According to ML-r²SCAN, Y₂Ni₅Mn₄ in No. 12 has an energy of formation of -0.25 eV per atom.